At the ML-r2SCAN meta-GGA level, the nickel palladium germanide NiPd6Ge (space group Cmcm, no. 63) shows a spin polarisation of current of 33 %.
At the ML-r2SCAN meta-GGA level, intermetallic Ca3InGa3 (space group C2/m, no. 12) shows a resistivity times mean free path along worst axis of 44.9 ×10⁻¹⁶ Ω m².